{"compound": "BiCrS3", "space_group": "#182", "method": "ML-HSE06", "μ0M [T]": 0.005}
{"compound": "MgNb6O16", "space_group": "#1", "system": "temp. 300 K", "method": "ML-r²SCAN", "lattice thermal conductivity [W/m-K]": 3.32}
{"compound": "CsTiPS5", "space_group": "#2", "system": "temp. 300 K", "method": "ML-r²SCAN+rVV10", "median velocity of the phonons responsible for heat conduction [km/s]": 1.71}
{"compound": "C10H8Cl4N2Pt", "space_group": "Pc", "method": "ML-r²SCAN+rVV10", "energy offset between the first and second valence bands [eV]": 0.001}